Machine-learning estimates, not calculations

{"compound": "m-ZrO2", "system": "complex formed by a Hf substitutional on Zr and a W substitutional on Zr (HfZr–WZr)", "method": "ML-HSE06", "pairing energy for Hf_Zr^0 + W_Zr^+1 → (Hf_Zr–W_Zr)^+1 (isolated defects minus complex) [eV]": 0.03}
{"compound": "bixbyite In2O3", "system": "complex formed by an Al substitutional on In and a Sb substitutional on In (AlIn–SbIn)", "method": "ML-predicted HSE06", "pairing energy for Al_In^0 + Sb_In^+2 → (Al_In–Sb_In)^+2 (isolated defects minus complex) [eV]": 0.07}
{"compound": "ZB InP", "system": "complex formed by an As substitutional on P and a Cd substitutional on In (AsP–CdIn)", "method": "ML-HSE06", "pairing energy for Fermi level at the valence band maximum (isolated defects minus complex) [eV]": 0.2}
{"compound": "zinc-blende SiGe", "space_group": "F-43m", "system": "Sn on Ge's site next to a vacancy of Si, an ordered alloy", "method": "ML-estimated HSE06", "pairing energy for Sn_Ge^0 + V_Si^+1 → (Sn_Ge–V_Si)^+1 (isolated defects minus complex) [eV]": 0.72}
{"compound": "zinc-blende GaP", "system": "complex formed by a Mo substitutional on Ga and a Ni interstitial defect (Mo_Ga–Ni_i)", "method": "ML-HSE06", "pairing energy for Mo_Ga^+1 + Ni_i^0 → (Mo_Ga–Ni_i)^+1 (isolated defects minus complex) [eV]": 0.28}
{"compound": "4H-SiC", "system": "complex formed by a N substitutional on C and a Sn substitutional on C (NC–SnC)", "method": "ML-estimated HSE06", "pairing energy for N_C^+1 + Sn_C^0 → (N_C–Sn_C)^+1 (isolated defects minus complex) [eV]": 0.27}
{"compound": "ordered Hf0.5Zr0.5O2", "space_group": "Pc, No. 7", "system": "complex formed by a Cd substitutional on Zr and a Ta substitutional on Zr (CdZr–TaZr), compositionally ordered alloy", "method": "surrogate HSE06", "pairing energy for Cd_Zr^-2 + Ta_Zr^-3 → (Cd_Zr–Ta_Zr)^-5 (isolated defects minus complex) [eV]": -0.59}
{"compound": "C", "space_group": "Fd-3m", "system": "Cr on C's site next to Mn on C's site", "method": "estimated HSE06", "pairing energy for Cr_C^+1 + Mn_C^+1 → (Cr_C–Mn_C)^+2 (isolated defects minus complex) [eV]": 0.97}
{"compound": "zircon-type HfSiO4", "system": "complex formed by an Ag substitutional on Hf and a Re substitutional on Hf (AgHf–ReHf)", "method": "ML-estimated HSE06", "pairing energy for Ag_Hf^-2 + Re_Hf^+3 → (Ag_Hf–Re_Hf)^+1 (isolated defects minus complex) [eV]": 1.84}
{"compound": "2H-MoS2", "space_group": "P63/mmc", "system": "interstitial K next to interstitial Ni", "method": "estimated HSE06", "pairing energy for Fermi level at the conduction band minimum (isolated defects minus complex) [eV]": -0.01}
{"compound": "wurtzite BeO", "system": "complex formed by a B substitutional on Be and a C substitutional on Be (BBe–CBe)", "method": "ML-HSE06", "pairing energy for B_Be^+1 + C_Be^0 → (B_Be–C_Be)^+1 (isolated defects minus complex) [eV]": 0.73}
{"compound": "cubic GaAs", "system": "complex formed by a F substitutional on As and a H interstitial defect (F_As–H_i)", "method": "estimated HSE06", "pairing energy for Fermi level at the conduction band minimum (isolated defects minus complex) [eV]": 1.4}
{"compound": "hexagonal GaN", "system": "complex formed by a vacancy on the N sublattice and the Ga self-interstitial (V_N–Ga_i)", "method": "ML-HSE06", "pairing energy for V_N^+1 + Ga_i^+3 → (V_N–Ga_i)^+4 (isolated defects minus complex) [eV]": 0.17}
{"compound": "zinc-blende ZnS", "space_group": "F-43m", "system": "C on Zn's site next to interstitial vanadium (V, which isn't a vacancy)", "method": "surrogate HSE06", "pairing energy for neutral pair from neutral constituents (isolated defects minus complex) [eV]": 2.56}
{"compound": "low quartz (SiO2)", "system": "complex formed by a Sn substitutional on Si and a Sn substitutional on Si (SnSi–SnSi)", "method": "ML-estimated HSE06", "pairing energy for Sn_Si^-1 + Sn_Si^-1 → (Sn_Si–Sn_Si)^-2 (isolated defects minus complex) [eV]": -0.32}
{"compound": "rutile SnO2", "space_group": "P42/mnm, No. 136", "system": "complex formed by a P substitutional on O and a Ti substitutional on Sn (PO–TiSn)", "method": "ML-HSE06", "pairing energy for Fermi level at the valence band maximum (isolated defects minus complex) [eV]": 0.69}
{"compound": "alpha-Al2O3", "space_group": "R-3c, No. 167", "system": "complex formed by a Ga substitutional on Al and a Te substitutional on O (GaAl–TeO)", "method": "ML-predicted HSE06", "pairing energy for Ga_Al^0 + Te_O^+1 → (Ga_Al–Te_O)^+1 (isolated defects minus complex) [eV]": 0.4}
{"compound": "fluorite CaF2", "system": "complex formed by a Mo substitutional on Ca and a Te substitutional on F (MoCa–TeF)", "method": "ML-estimated HSE06", "pairing energy for Mo_Ca^-1 + Te_F^-1 → (Mo_Ca–Te_F)^-2 (isolated defects minus complex) [eV]": 0.88}
{"compound": "diamond-cubic Ge", "system": "complex formed by substitutional Sb and a vanadium interstitial defect", "method": "ML-HSE06", "pairing energy for neutral pair from neutral constituents (isolated defects minus complex) [eV]": 0.28}
{"compound": "rutile GeO2", "space_group": "P42/mnm", "system": "Fe on Ge's site next to a vacancy of O", "method": "ML-HSE06", "pairing energy for Fe_Ge^0 + V_O^+2 → (Fe_Ge–V_O)^+2 (isolated defects minus complex) [eV]": 0.52}
{"compound": "InGaZnO4", "space_group": "P2/m, No. 10", "system": "complex formed by an Al substitutional on Ga and a Si substitutional on O (AlGa–SiO), compositionally ordered alloy", "method": "ML-HSE06", "pairing energy for Al_Ga^0 + Si_O^-1 → (Al_Ga–Si_O)^-1 (isolated defects minus complex) [eV]": -0.12}
{"compound": "beta-Ga2O3", "space_group": "C2/m", "system": "Si on O's site next to Zr on Ga's site", "method": "ML-HSE06", "pairing energy for neutral pair from neutral constituents (isolated defects minus complex) [eV]": 0.76}
{"compound": "monoclinic HfO2", "space_group": "P21/c", "system": "Ca on Hf's site next to Se on O's site", "method": "ML-predicted HSE06", "pairing energy for Ca_Hf^0 + Se_O^+6 → (Ca_Hf–Se_O)^+6 (isolated defects minus complex) [eV]": 2.15}
{"compound": "wurtzite AlN", "space_group": "P63mc", "system": "As on N's site next to B on Al's site", "method": "ML-predicted HSE06", "pairing energy for As_N^+1 + B_Al^0 → (As_N–B_Al)^+1 (isolated defects minus complex) [eV]": 1.4}
{"compound": "MgO", "space_group": "Fm-3m", "system": "Te on O's site next to Te on O's site", "method": "estimated HSE06", "pairing energy for Fermi level at the valence band maximum (isolated defects minus complex) [eV]": -1.11}
{"compound": "zincite (ZnO)", "system": "complex formed by a Be substitutional on Zn and a C substitutional on Zn (BeZn–CZn)", "method": "ML-predicted HSE06", "pairing energy for Be_Zn^0 + C_Zn^+2 → (Be_Zn–C_Zn)^+2 (isolated defects minus complex) [eV]": 0.46}
{"compound": "2H-WS2", "space_group": "P63/mmc, No. 194", "system": "complex formed by a Cl substitutional on S and a Mn interstitial defect (Cl_S–Mn_i)", "method": "ML-predicted HSE06", "pairing energy for neutral pair from neutral constituents (isolated defects minus complex) [eV]": 0.58}
{"compound": "cuprite (Cu2O)", "system": "complex formed by a Li substitutional on Cu and a Mn interstitial defect (Li_Cu–Mn_i)", "method": "ML-HSE06", "pairing energy for neutral pair from neutral constituents (isolated defects minus complex) [eV]": 0.25}
{"compound": "2H-WSe2", "space_group": "P63/mmc", "system": "Ta on W's site next to Ta on W's site", "method": "surrogate HSE06", "pairing energy for Ta_W^-1 + Ta_W^-1 → (Ta_W–Ta_W)^-2 (isolated defects minus complex) [eV]": -0.56}
{"compound": "hexagonal La2O3", "space_group": "P-3m1", "system": "Ga on La's site next to interstitial Be", "method": "ML-HSE06", "pairing energy for Fermi level at the conduction band minimum (isolated defects minus complex) [eV]": 0.69}
{"compound": "zinc-blende AlAs", "space_group": "F-43m", "system": "Be on Al's site next to In on Al's site", "method": "estimated HSE06", "pairing energy for Be_Al^-1 + In_Al^0 → (Be_Al–In_Al)^-1 (isolated defects minus complex) [eV]": 0.05}
{"compound": "ZrSiO4", "space_group": "I41/amd", "system": "Al on Zr's site next to Fe on Zr's site", "method": "ML-predicted HSE06", "pairing energy for Al_Zr^-1 + Fe_Zr^-2 → (Al_Zr–Fe_Zr)^-3 (isolated defects minus complex) [eV]": -0.45}